Estimates, from a fitted model

# ML-estimated lattice constant c [Å]; ML-estimated Debye temperature Θ_D [K]; ML-estimated bulk modulus [GPa]
Ba0.9Pb0.1LaMnCuO5.49 (P4/mmm): 11.72 408 120
Zr2GeC (P6_3/mmc): 13.84 472 170
InZrYbC (P6_3/mmc): 15.79 320 100
CaSrAsF (P4/nmm): 11.85 314 49
Ga5.6ErCu6.4 (I4/mmm): 7.50 347 110
ZnCs2Se2O6 (R-3m): 15.52 231 32
RhOF4 (P6_3/m): 6.34 222 18
Pd3GaYb2 (R-3m): 10.26 204 110
ScLiK2Br6 (R-3m): 17.33 176 17
Lu4O9Sr3 (R3): 24.09 371 120
CrNbFe4 (P6/mmm): 5.45 479 210
RuSmBa2O6 (P-3m1): 9.79 390 130
GdSbPO (P4/nmm): 11.59 256 66
Pt3Na2OF12 (R-3m): 11.95 233 39
Ti0.22Hf0.78B2 (P6/mmm): 4.353 774 250
Fe2N0.658C0.1834O0.0786 (P-31m): 5.16 445 180